The point defect N_S in Mn6Se5S in C2/m, monoclinic was studied in ML-DD-RSH-CAM (remark: further charges may be stable), where its transition level below conduction band (0/-1) equals 1.95 eV. Sc on Hf's site in Er2HfS5 in Pnma was studied in ML-HSE06 (remark: further charges may be stable; 4f levels left out), where its transition level below conduction band (0/-1) equals 1.94 eV. The point defect C_N in Sr7SiN6 in Pbcn, orthorhombic was studied in ML-HSE06 (remark: further charges may be stable), where its transition level below conduction band (0/-1) equals 0.74 eV. Within ML-r2SCAN+rVV10 with HSE06 band edges, the point defect As_Se in TeSe5 in C2, monoclinic (remark: further charges may be stable) is found to have a transition level below conduction band (0/-1) of 0.98 eV. Within ML-DD-RSH-CAM, Se vacancy in AgGaSe2 in I-42d (remark: further charges may be stable) is found to have a transition level below conduction band (0/-1) of 0.33 eV. Within ML-HSE06, the point defect Mg_Ga in gallium(III) sulfide in Cc, monoclinic (remark: further charges may be stable) is found to have a transition level below conduction band (0/-1) of 2.24 eV. The point defect N_S in titanium trisulfide in P2_1/m, monoclinic was studied in ML-DD-RSH-CAM (remark: further charges may be stable), where its transition level below conduction band (0/-1) equals 0.55 eV. Within ML-DD-RSH-CAM, the point defect V_Cl in YRuCl6 in Cmcm, orthorhombic (remark: further charges may be stable) is found to have a transition level below conduction band (0/-1) of 0.72 eV. Within ML-HSE06, Er on Ba's site in Ba2Mg(BO3)2 in R-3m (remark: further charges may be stable; 4f levels left out) is found to have a transition level below conduction band (0/-1) of 1.33 eV. The point defect H_i in molybdenum sulfide selenide in R3m, rhombohedral was studied in ML-DD-RSH-CAM (remark: further charges may be stable), where its transition level below conduction band (0/-1) equals 0.12 eV. Within ML-HSE06, N on Te's site in Te in R-3 (remark: further charges may be stable) is found to have a transition level below conduction band (0/-1) of 0.82 eV. Within ML-DD-RSH-CAM, the point defect Cu_Mg in Mg3WN4 in Pmn2_1, orthorhombic (remark: further charges may be stable) is found to have a transition level below conduction band (0/-1) of 2.99 eV. Within ML-HSE06, the point defect V_Ge in BaGaGeH in P3m1, trigonal (remark: further charges may be stable) is found to have a transition level below conduction band (0/-1) of 0.30 eV. Within ML-HSE06, the point defect Cr_Si in BaGa2Si2O8 in C2/c, monoclinic (remark: further charges may be stable) is found to have a transition level below conduction band (0/-1) of 1.66 eV. Within ML-r2SCAN+rVV10 with HSE06 band edges, N on Te's site in SnTe in P21/c (remark: further charges may be stable) is found to have a transition level below conduction band (0/-1) of 0.46 eV. The point defect F_O in Ba9Na2CuOF21 in Cmme, orthorhombic was studied in ML-r2SCAN with HSE06 band edges (remark: further charges may be stable), where its transition level below conduction band (0/-1) equals 0.92 eV. Within ML-HSE06, the point defect Sb_S in strontium sulfide in Fm-3m, cubic (remark: further charges may be stable) is found to have a transition level below conduction band (0/-1) of 1.71 eV. The point defect Ge_Se in Cu2AlBSe4 in I-4, tetragonal was studied in ML-r2SCAN with HSE06 band edges (remark: further charges may be stable), where its transition level below conduction band (0/-1) equals 1.50 eV. Within ML-DD-RSH-CAM, the point defect F_S in Li8N2S in I4_1md, tetragonal (remark: further charges may be stable) is found to have a transition level below conduction band (0/-1) of 0.68 eV. In on Si's site in RuSi in P213 was studied in ML-DD-RSH-CAM (remark: further charges may be stable), where its transition level below conduction band (0/-1) equals 0.72 eV. Within ML-r2SCAN+rVV10 with HSE06 band edges, the point defect V_Cd in MgCd3Te4 in P-4m2, tetragonal (remark: further charges may be stable) is found to have a transition level below conduction band (0/-1) of 1.45 eV. Within ML-r2SCAN with HSE06 band edges, the point defect P_i in Hg2Ge2As3P in P2_1, monoclinic (remark: further charges may be stable) is found to have a transition level below conduction band (0/-1) of 0.01 eV. The point defect O_F in scandium fluoride in P6_3/m, hexagonal was studied in ML-HSE06 (remark: further charges may be stable), where its transition level below conduction band (0/-1) equals 5.30 eV. Al on As's site in As2Te3 in C2/m was studied in ML-r2SCAN+rVV10 with HSE06 band edges (remark: further charges may be stable), where its transition level below conduction band (0/-1) equals 0.01 eV.